Estimated by a model fitted to DFT

Within surrogate HSE06, the tantalum–titanium complex (Ta$_{Zr}$–Ti$_{Zr}$) in monoclinic zirconium oxide (P2$_{1}$/c, #14) (remark: shallow levels aren't counted) is found to have a transition level above valence band (0/-1) of 4.75 eV.

The chlorine–strontium complex (Cl$_{C}$–Sr$_{Si}$) in 4H-carborundum was studied in estimated HSE06 (remark: shallow levels aren't counted), where its transition level above valence band (0/-1) equals 2.83 eV.